Estimates, from a fitted model

Columns: ML-estimated Poisson's ratio; ML-estimated Debye temperature θ_D [K]; ML-estimated melting temperature [kelvin]; ML-estimated volume per atom [Å³ per atom]
Sn0.46Zr0.46Te, 0.29 185 1300 28.8
CeSi3, 0.25 413 1700 18.33
H2O2Sr, 0.24 337 1000 11.96
Ti0.94Nb0.06, 0.33 353 1700 17.60
CrGa2 (P6/mmm), 0.28 331 1100 14.80
ZnSc2S2.99Se1.01, 0.30 331 1700 21.3
Ba0.42Ni4Sb4.51Sn7.49, 0.28 268 1000 22.5
FN2 (Pa-3, #205), 0.30 120 89 16.84
I3Mg2N4P, 0.28 199 820 24.5
Sc2Pd (Fd-3m), 0.35 285 1500 20.3
PRb3, 0.32 142 870 40.6
Li0.2Ti1.8AlSi, 0.22 575 1800 15.39
OSe, 0.28 189 500 18.76
CoFeMg, 0.29 394 1300 13.74